| formula | space group | system | theory | diffusion barrier [eV] |
|---|---|---|---|---|
| tetragonal Fe-Pd-Al compound Fe$_3$PdAl$_4$ | I4/mmm | migration of the Pd vacancy, path: the easiest | ML-r2SCAN on a learned potential's paths | 2.02 |
| tetragonal La-Pt-In-Al compound La$_2$Pt$_3$InAl$_4$ | P$\bar{4}$m2 | interstitial In (In$_{i}$) diffusion, path: the easiest | ML-r2SCAN on a learned potential's paths | 0.34 |
| orthorhombic copper calcium oxide (Cu$_2$CaO$_3$) | Pmmn | migration of the Ca vacancy, ion charge: 2, path: the easiest | ML-HSE06 on a learned potential's paths | 1.42 |
| orthorhombic Nb-W-Mo compound Nb$_2$W$_3$Mo | Cmmm | migration of the Mo vacancy, path: the easiest | ML-r2SCAN on a learned potential's paths | 2.29 |